Estimated by a model fitted to DFT

1. fluorite-type DyH₂(111)/tetragonal SnO₂(100) junction: estimated r2SCAN+rVV10 (remark: this method failed a lab check: work of separation) ideal work of separation 2.6 J/m²
2. cubic TiN(100)/hexagonal ScB₂(112̄0) junction: estimated r2SCAN+rVV10 ideal work of separation 2.3 J/m²
3. cubic Ca(110)/tetragonal FeNi(001) junction: estimated r2SCAN+rVV10 ideal work of separation 2.2 J/m²
4. P6/mmm LaGa2(10-11) on Pm-3m LaMg(100): estimated r2SCAN+rVV10 ideal work of separation 1.8 J/m²
5. rutile-type RuO₂(100)/cubic TiW(100) [bcc (100)] junction: estimated r2SCAN+rVV10 ideal work of separation 5.6 J/m²
6. tetragonal Ti₅Si₄(001)/cubic CdTe(110) junction: estimated r2SCAN+rVV10 (remark: this method failed a lab check: work of separation) ideal work of separation 1.5 J/m²
7. hexagonal Ti₃Se₄(101̄0)/cubic Y₃Al₅O₁₂(110) junction: estimated r2SCAN+rVV10 (remark: this method failed a lab check: work of separation) ideal work of separation 2 J/m²
8. Sb(0001)/MgWO₄(1̄11) stack: estimated r2SCAN+rVV10 (remark: this method failed a lab check: a work of adhesion's change between two substrates) ideal work of separation 0.3 J/m²
9. cubic Ir(100)/tetragonal Bi₂OS₂(001) junction: estimated r2SCAN+rVV10 (remark: this method failed a lab check: work of separation) ideal work of separation 2.3 J/m²
10. P63/mmc AgCoO2(0001) on R-3m BaTiF6(01-12): estimated r2SCAN+rVV10 ideal work of separation 0.5 J/m²
11. tetragonal TiH₂(101)/orthorhombic KCuO₂(110) junction: estimated r2SCAN+rVV10 (remark: this method failed a lab check: work of separation) ideal work of separation 1.8 J/m²
12. Pnma Sr2Ge(100) on Fm-3m Be2C(111): estimated r2SCAN+rVV10 ideal work of separation 0.6 J/m²